Output of a DFT surrogate for real and hypothetical materials (not first-principles results):

With ML-r²SCAN with HSE06 band edges, we obtain for a Te-on-As substitution in monoclinic SnAs2 in P2_1/c (remark: further charges may be stable) a (0/1-) level relative to the valence band maximum of 0.83 eV. Calculations on a N-on-O substitution in rhombohedral SO3 in R-3c with ML-HSE06 hybrid DFT (remark: further charges may be stable) yield a (0/1-) level relative to the valence band maximum of 2.35 eV.